{"compound": "W2SnO8", "space_group": "C2/c", "system": "(31-1)-oriented surface", "method": "ML-DFT (r2SCAN)", "γ_surf [J m⁻²]": 0.6}
{"compound": "lead zirconate/K0.5Ag0.5TaO3 interface on BaTiO3(001)", "method": "an ML model of a dielectric-dependent hybrid + spin-orbit coupling", "remark": "this method failed a lab check", "conduction band step from PbZrO3 to K0.5Ag0.5TaO3 [eV]": -0.3}